Machine-learning estimates, not calculations

compound & theory & remark & W$_{sep}$ [J m-2] \\
\hline
Cu(110) on SrPd$_{2}$(100) & estimated r2SCAN+rVV10 & - & 2.43 \\
Na$_{2}$HgO$_{2}$(001) on SiC$_{2}$N$_{4}$(100) & estimated r2SCAN+rVV10 & - & 0.34 \\
P4/mcc TaTe4(110) on Pbcn W2C(101) & estimated r2SCAN+rVV10 & - & 2.32 \\
ScPt$_{3}$(100) on Pd(100) & estimated r2SCAN+rVV10 & - & 4.86 \\
P63/mcm Ti5Si3(10-10) on Cmcm CrB(010) & estimated r2SCAN+rVV10 & - & 5.21 \\
YZn(110) on Zn$_{3}$Mo$_{2}$O$_{9}$(001) & estimated r2SCAN+rVV10 & this method failed a lab check: work of separation & 2.26 \\
InGaAs$_{2}$(100) [zincblende (110)] on PbF$_{4}$(001) & estimated r2SCAN+rVV10 & - & 2.09 \\
CuAu(101) on BaO-ended BaSnO3(001) (cubic perovskite structure) & estimated r2SCAN+rVV10 & this method failed a lab check: a work of adhesion's change between two substrates & 0.7 \\
Sr$_{2}$Ta$_{2}$O$_{7}$(010) on Mg$_{2}$Si(110) & estimated r2SCAN+rVV10 & - & 0.66 \\
F-43m ZnS(110) on P63/mmc Na3Sb(10-10) & estimated r2SCAN+rVV10 & - & 0.45 \\
La(001) bonded to fluorite-type NiSi$_{2}$(110) & estimated r2SCAN+rVV10 & this method has passed no lab check, and failed one on pairs that react & 2.75 \\
Nb$_{4}$O$_{5}$(100) on trigonal SiO$_{2}$(10$\bar{1}$1) & estimated r2SCAN+rVV10 & this method failed a lab check: work of separation & 2.84 \\